compound  method  remark  per-atom formation energy [eV per atom]
amorphous Hf64Zr15Al11Si10 oxide  ML-r²SCAN+rVV10  a learned potential made the glass  -3.59
amorphous gallium-germanium-silicon-tellurium (24 at.% Ga, 7 at.% Ge, 33 at.% Si and 36 at.% Te)  ML-r²SCAN+rVV10  a learned potential made the glass  -0.02
amorphous La58Hf15Ti15Zr12 oxide  ML-r²SCAN+rVV10  a learned potential made the glass  -3.71
amorphous Te-Nb-Zr-O (cation ratio Te:Nb:Zr = 68:18:14)  ML-r²SCAN+rVV10  a learned potential made the glass  -1.79
amorphous Si19.3Al12.9Y8.1O38.8N20.9  ML-r²SCAN+rVV10  a learned potential made the glass  -2.52
amorphous antimony-tellurium-selenium (11 at.% Sb, 65 at.% Te and 24 at.% Se)  ML-r²SCAN+rVV10  a learned potential made the glass  0.06
amorphous (Ge0.55Hf0.45)O2  ML-r²SCAN+rVV10  a learned potential made the glass  -2.58
amorphous Zr52N41Pd7  ML-DFT-r2SCAN  a learned potential made the glass  -1.36